Machine-learning estimates for materials that may not exist:

When the AlAsP (37.5% P)/GaAsP (18.75% P) interface on GaP(001) is calculated with ML-HSE06 + spin-orbit coupling (remark: this method failed a lab check), the valence band discontinuity ΔE$_v$ (positive if higher in AlAs$_{0.625}$P$_{0.375}$) is -0.72 eV.